Estimates for ideal, clean interfaces

When I4/mmm Gd2BiO2(103) on Pm-3m TbHg(100) is calculated with surrogate r²SCAN+rVV10, the W_sep is 2.01 J/m^2.
We ran surrogate r²SCAN+rVV10 on a Ru2Si(010)/Pt(111) stack and found that its W_sep is 4.42 J/m^2.
When a LiZn(111)/cubic C(111) stack is calculated with surrogate r²SCAN+rVV10 (remark: this method failed a lab check: work of separation), the W_sep is 3.04 J/m^2.
When P-6m2 NbN(10-12) on I-42m Cu2ZnSiTe4(110) is calculated with surrogate r²SCAN+rVV10 (remark: this method failed a lab check: work of separation), the W_sep is 2.67 J/m^2.
When the In(101)–antifluorite-type Na2O(111) interface is calculated with surrogate r²SCAN+rVV10 (remark: this method failed a lab check: a work of adhesion's change between two substrates), the W_sep is 0.59 J/m^2.
We ran surrogate r²SCAN+rVV10 on the Pb(111)–rutile-type OsO2(101) interface (remark: this method has passed no lab check, and failed one on pairs that react) and found that its W_sep is 1.11 J/m^2.
When a Pt(110)/BaO(100) stack is calculated with surrogate r²SCAN+rVV10 (remark: this method failed a lab check: work of separation), the W_sep is 1.92 J/m^2.
We ran surrogate r²SCAN+rVV10 on a BaPd(111)/Ti(0001) stack and found that its W_sep is 2.51 J/m^2.
We ran surrogate r²SCAN+rVV10 on a Pd3S(001)/ZrSi2(010) stack and found that its W_sep is 3.75 J/m^2.
When a FeNi3(110)/ThSe2(101) stack is calculated with surrogate r²SCAN+rVV10 (remark: this method failed a lab check: work of separation), the W_sep is 2.16 J/m^2.
We ran surrogate r²SCAN+rVV10 on an AgGaS2(101)/cubic CdS(100) stack and found that its W_sep is 0.92 J/m^2.
When a HgIn(01-12)/Nb3Se4(10-10) stack is calculated with surrogate r²SCAN+rVV10, the W_sep is 1.21 J/m^2.
We ran surrogate r²SCAN+rVV10 on a ZrSiSe(001)/In2Ge2O7(010) stack (remark: this method failed a lab check: work of separation) and found that its W_sep is 0.51 J/m^2.
We ran surrogate r²SCAN+rVV10 on a 6H SiC(0001)A/SnS2(0001) stack and found that its W_sep is 1.13 J/m^2.
We ran surrogate r²SCAN+rVV10 on a Sb2Te3(0001)/K3P(10-10) stack and found that its W_sep is 0.45 J/m^2.
When a Cr2AlC(10-10)/VH2(110) stack is calculated with surrogate r²SCAN+rVV10, the W_sep is 2.67 J/m^2.